Estimated by a model fitted to DFT

[ML-r²SCAN+rVV10] tetragonal ZrAl3(101)/rhombohedral KSmS2(10-14) interface (remark: this method failed a lab check: work of separation): work of separation = 1.1 J/m²
[ML-r²SCAN+rVV10] Fd-3m Bi2Ir2O7(110) on I41/amd TiO2(101) (remark: this method failed a lab check: work of separation): work of separation = 1.4 J/m²
[ML-r²SCAN+rVV10] α-Al(111)/L12 Ni3Si(100) interface: work of separation = 4.9 J/m²
[ML-r²SCAN+rVV10] tetragonal Pb2ZrTiO6(100) [perovskite (110)]/monoclinic XeF4(10-2) interface: work of separation = 2.2 J/m²